Compound & Method & Remark & Estimated bandgap with tail states [eV] \\
\hline
amorphous Y35Si33Ta18La14 oxide & ML-HSE06 & a learned potential made the glass & 5.3 \\